Compound, Symmetry, Functional, Result
ErAlS3 (erbium aluminum sulfide), Pnma, ML-DFT-r2SCAN, hole density of states mass 1.56 m_e
Ba2ZrIn2Ga3Ir2, P-4m2, ML-DFT-r2SCAN, interband ε2 (3 eV) 11.9
AgZn2GaS4 (silver zinc gallium sulfide), Pmn21, ML-DFT-r2SCAN, electronic polarisability 23.9 Å³ per formula unit
Ac2ScTaO7 (actinium scandium tantalum oxide), Imma, ML-DFT-HSE06, electronic polarisability 19.3 Å³ per formula unit